Estimates for ideal, clean interfaces

{"compound": "Pnma CaZrO3(010) on F-43m ZnSe(110)", "method": "estimated r2SCAN+rVV10", "work of separation [J/m²]": 0.86}
{"compound": "cubic FeCo(110) with a monoclinic ZrTe3(10-1) overlayer", "method": "estimated r2SCAN+rVV10", "work of separation [J/m²]": 2.06}
{"compound": "trigonal HfS2(0001) with a hexagonal LaZn5(0001) overlayer", "method": "estimated r2SCAN+rVV10", "remark": "this method failed a lab check: work of separation", "work of separation [J/m²]": 0.83}
{"compound": "P63/mmc SrAgP(0001) on Fm-3m BaF2(111)", "method": "estimated r2SCAN+rVV10", "work of separation [J/m²]": 0.69}
{"compound": "trigonal SnS2(0001) with a rock-salt NaI(100) overlayer", "method": "estimated r2SCAN+rVV10", "work of separation [J/m²]": 0.2}
{"compound": "A15 Nb3Au(100) with a monoclinic Ta2Te3(20-1) overlayer", "method": "estimated r2SCAN+rVV10", "work of separation [J/m²]": 1.73}
{"compound": "bcc V(110) with a hexagonal NiSb(10-10) overlayer", "method": "estimated r2SCAN+rVV10", "work of separation [J/m²]": 2.99}
{"compound": "h-YInO3(10-10) with an orthorhombic Cr3C2(001) overlayer", "method": "estimated r2SCAN+rVV10", "remark": "this method failed a lab check: work of separation", "work of separation [J/m²]": 2.34}